Task: estimate the ML-r2SCAN on a learned potential's paths result for Pb migration by the vacancy mechanism in NaPbF3 (R3c) (charge: 1, path: the easiest).
Answer: migration barrier 1.36 eV

Task: estimate the ML-r2SCAN+rVV10 result for two-layer GaGeSe (remark: this method failed a lab check).
Answer: work of separation 0.251 J/m²

Task: estimate the ML-r²SCAN result for the (211) surface of V5CoSiC (I4/mcm).
Answer: work function 4.23 eV

Q: What does ML-r2SCAN+rVV10 give for amorphous Sn63Al20In17 oxide (remark: a learned potential made the glass)?
A: The formation energy is -2.01 eV/atom.

Task: estimate the ML-r2SCAN+rVV10 result for C13H10INO4 (P-1).
Answer: bulk modulus 14.0 GPa

Q: What does ML-r²SCAN give for Al2(AsO4)(OH)3 (P1)?
A: The hole mass is 5.9 m_e.

Task: estimate the ML-HSE result for SnCl4·3H2O (P21/c).
Answer: electronic permittivity 2.65

Q: What does ML-r2SCAN with HSE06 band edges give for Li on the Zn site (Li_Zn) in zinc(II) sulfide (R3m) (remark: further charges may be stable)?
A: The transition level above valence band (0/-1) is 0.29 eV.

Task: estimate the ML-r2SCAN+rVV10 with HSE06 band edges result for a SrMg2As2(0001)/YF3(101) heterostructure.
Answer: valence offset (film less substrate) 6.97 eV

Q: What does ML-r2SCAN+rVV10 with HSE06 band edges give for Cu(111)/LiTaO3(10−10) (lithium niobate type)?
A: The electron barrier is 1.46 eV.

Q: What does ML-r2SCAN+rVV10 give for Ag2GeS4Sr (I222)?
A: The shear modulus is 18.4 GPa.

Task: estimate the ML-r2SCAN with HSE06 band edges result for WNi4 on N-terminated diamond(001) (remark: this method failed a lab check).
Answer: electron barrier 3.34 eV

Q: What does ML-HSE give for Na8O6Te (P-1)?
A: The electronic permittivity is 2.84.

Q: What does ML-r2SCAN with HSE06 band edges give for interstitial Mg (Mg_i) in ordered MgTe0.25Se0.75 (R3m) (at the chemical potential limit most favorable to the defect) (remark: further charges may be stable)?
A: The formation energy with Fermi level in mid gap is 0.87 eV.

Task: estimate the ML-HSE06 with spin–orbit coupling result for the CdS/InAlAs (In fraction 0.6875) heterojunction, pseudomorphic on InP(110) (remark: this method failed a lab check).
Answer: electron barrier from the first layer into the second 0.29 eV

Q: What does ML-HSE give for the (321) surface of CsAlTe2 (I4/mcm) (from the bulk band edges)?
A: The ionization energy is 4.85 eV.

Task: estimate the ML-r2SCAN+U result for Br18CdCo2Cs3Rh3 (Imma).
Answer: electron effective mass 3.4 electron masses

Task: estimate the ML-r2SCAN with HSE06 band edges result for a film of LaZn4 on BAs(001) (remark: this method failed a lab check).
Answer: electron barrier 1.16 eV

Task: estimate the ML-r2SCAN+rVV10 result for As4Mg3Rb2Si (C222).
Answer: formation energy -0.68 eV per atom

Q: What does ML-HSE give for amorphous Ge10As12Te78 (remark: a learned potential made the glass)?
A: The predicted gap without tail states is 1.25 eV.

Q: What does ML-r2SCAN+rVV10 give for Cd3Gd4Ge3S6Se12Sn6 (Pc) (remark: without LO-TO splitting)?
A: The highest zone-center phonon is 309 cm⁻¹.

Q: What does ML-r2SCAN+rVV10 give for a dilute Sn solute in Ir (R-3m)?
A: The heat of solution from its element is 0.66 eV.

Q: What does ML-r²SCAN give for Sc2Hf2O7 (P21/c)?
A: The electronic permittivity is 3.97.

Q: What does ML-r²SCAN give for the AsCa2Ir (001) surface (Amm2)?
A: The work function is 2.29 eV.